Estimates for ideal, clean interfaces

Calculations on niobium phosphide (101) on Ti₃InN(110) with ML-predicted r2SCAN+rVV10 yield a work of separation of 4.36 J/m².